These calculated values have been blurred a little, so none is exact.

For a system consisting of Be on Al's site next to S on N's site in wurtzite AlN (P63mc), the approximate r2SCAN trap level E$_{t}$ − E$_{v}$ (0/+1) is about 0.13 eV.
Method: approximate PBE0; property: trap level E$_{t}$ − E$_{v}$ (0/+1); structure: Zr on the Si site adjacent to Al on the Si site in alpha-quartz SiO$_{2}$ (remark: the host may rearrange around Al_Si–Zr_Si(+1)); value: 0.12 eV.
Using approximate PBE0, we find that the trap level E$_{t}$ − E$_{v}$ (−1/0) for a missing Al atom adjacent to Hf on the Al site in AlN is 2.19 eV.
We consider a missing N atom adjacent to Fe on the Ga site in GaN, for which the approximate HSE06 trap level E$_{t}$ − E$_{v}$ (−1/0) is about 2.34 eV.
The approximate r2SCAN result for the trap level E$_{t}$ − E$_{v}$ (−1/0) of a missing Si atom adjacent to Ti on the Si site in 4H-SiC (remark: Ti_Si–v_Si(0) can rearrange into a lower defect; Ti_Si–v_Si(-1) can rearrange into a lower defect; Ti_Si–v_Si can rearrange into a lower defect) is 0.70 eV.
Approximate PBE0 puts the trap level E$_{t}$ − E$_{v}$ (0/+1) for S on the O site adjacent to C on the O site in α-quartz SiO$_{2}$ (P3$_{2}$21) at about 3.7 eV.
The approximate r2SCAN trap level E$_{t}$ − E$_{v}$ (0/+1) for a substitutional Si atom adjacent to a substitutional Al atom in diamond (C) is about 1.8 eV.
For Si on the Hf site adjacent to Mg on the Hf site in monoclinic HfO$_{2}$ (P2$_{1}$/c) (remark: the host may rearrange around Mg_Hf–Si_Hf(+1); a lower state of Mg_Hf–Si_Hf(+1) may be missing; the host may rearrange around Mg_Hf–Si_Hf(0)), the approximate HSE06 trap level E$_{t}$ − E$_{v}$ (0/+1) is about 1.21 eV.
The approximate PBE0 trap level E$_{t}$ − E$_{v}$ (0/+2) for a missing O atom adjacent to C on the O site in HfZrO$_{4}$ (Pc, atomically ordered alloy) is about 2.94 eV.
